Approximate values: calculated results with some random noise added.

In the case of Al for Si in plane 3 (site 1, with 3 Ge and 1 Si as neighbours) at a contact of amorphous Ti0.50(Si,Ge)0.50 on Si0.5Ge0.5, wide sample 7, the electron barrier height shift from approximate HSE06 with spin–orbit coupling is 0.22 eV.
Our approximate r2SCAN (VASP, relaxed) estimate of the electron barrier height shift for the Ga-doped a-Ti0.50Si0.50/Si contact (sample 8, dopant on Si site 3 in plane 5, with 4 Si neighbors) is about 1.2 eV.
The electron barrier height shift that approximate r2SCAN (VASP, unrelaxed, k points: 2) assigns to the As-doped a-Ti0.50Si0.50/Si contact (sample 14, dopant on Si site 1 in plane 4, with 4 Si neighbors) is -0.44 eV.
According to approximate HSE06 with spin–orbit coupling, the electron barrier height shift for Sn for Si in plane 3 (site 1, with 4 Si as neighbours) at a contact of amorphous Ti0.50Si0.50 on Si, wide sample 7 equals -0.18 eV.
The approximate r2SCAN (VASP, relaxed, force limit: 0.01, spin orbit: False) number for the electron barrier height shift of the Sn_Si defect coordinated to 1 Ge and 3 Si at site 1 in plane 2 of Si0.5Ge0.5/a-Ti0.50(Si,Ge)0.50 junction sample 13 is 0.0 eV.
Next is substitutional B on Si site 2 (1 Zr and 3 Si neighbors) in layer 1 of the a-Zr0.50Si0.50/Si interface (sample 3), where approximate HSE06 with spin–orbit coupling puts the electron barrier height shift at about -0.06 eV.
As for the As-doped a-Ni0.50Si0.50/Si contact (sample 4, dopant on Si site 3 in plane 3, with 4 Si neighbors), the electron barrier height shift with approximate HSE06 with spin–orbit coupling comes out at about -0.8 eV.
For Se substituting for Ge in plane 3 (site 5, 2 Ge and 2 Si neighbors) at the a-Ti0.50(Si,Ge)0.50/Si0.5Ge0.5 interface, wide sample 7, we find the approximate r2SCAN (VASP, relaxed) electron barrier height shift to be about -0.50 eV.
What does approximate r2SCAN (VASP, relaxed, k points: 4) give for the electron barrier height shift of B for Si in plane 2 (site 2, with 1 Ti and 3 Si as neighbours) at a contact of amorphous Ti0.50Si0.50 on Si, sample 16? about 0.1 eV.
